Estimates, from a fitted model

Each compound, then its ML-estimated Young's modulus E [GPa]
Ta<sub>5</sub>TiN<sub>6</sub> 475
Na<sub>3</sub>YPb<sub>2</sub>S<sub>2</sub>Se<sub>3</sub> 55
CoRuO3 186
Ta<sub>4</sub>AlSi<sub>3</sub> 295
Mg8SiSn3 82
Fe1.7Ge2.3N0.86 201
Ca<sub>2</sub>Y<sub>0.9</sub>La<sub>0.1</sub>Cu<sub>3</sub>O<sub>7</sub> 171
Ti5SnB2 (I4/mcm) 222
Ni<sub>4</sub>MnGe<sub>3</sub> 137
NdHo<sub>2</sub>NbO<sub>7</sub> 193
MgCd3Ge4O12 127
orthorhombic Rh<sub>2</sub>LaB<sub>4</sub> (Immm, no. 71) 253
Ba14Al4Cu2N7 40.6
Sr<sub>0.8</sub>Ba<sub>0.2</sub>MgSi 77
V2Ge0.31P0.69C 318
Ta<sub>0.4</sub>Fe<sub>0.6</sub> 272